Surrogate-model predictions for real and hypothetical materials

With ML-r²SCAN+U, we obtain for Sr3V3Fe7S5O15 (I4/mcm) a mean electron mass of 7.7 electron masses.

Calculations on amorphous 47La₂O₃–39Nb₂O₅–14Al₂O₃ (mol%) with ML-r²SCAN+rVV10 (remark: a learned potential made the glass) yield a formation energy of -3.38 eV/atom.

With ML-DFT-HSE06, we obtain for K3CrMo9Se10 (P-3m1) an estimated band gap of 0.00 eV.

With ML-DFT-r2SCAN, we obtain for the neutral O vacancy (V(O)) in LiAlO₂ (I4̄2d, tetragonal) (O-rich) a defect formation energy of 6.88 eV.